Learned estimates of DFT results for materials that may not exist.

According to ML-HSE06 with spin–orbit coupling, AlxGa1−xSb (x = 0.625)/AlSb on a (001) AlAs0.0625Sb0.9375 substrate (remark: this method failed a lab check) has a hole barrier from the first layer into the second of 0.2 eV.
At the ML-HSE06 with spin–orbit coupling level, In0.1875Al0.8125As0.0625Sb0.9375/InxAl1−xSb (x = 0.4375) on a (001) InAs substrate (remark: this method failed a lab check) shows a hole barrier from the first layer into the second of -0.2 eV.
At the ML-HSE06 with spin–orbit coupling level, In0.375Ga0.625As/Si0.1875Ge0.78125Sn0.03125 on InP(001) (remark: this method failed a lab check) shows a hole barrier from the first layer into the second of -0.5 eV.
At the ML-HSE06 with spin–orbit coupling level, GaAs0.1875Sb0.8125/AlAs on Ge(110) (remark: this method failed a lab check) shows a hole barrier from the first layer into the second of 1.6 eV.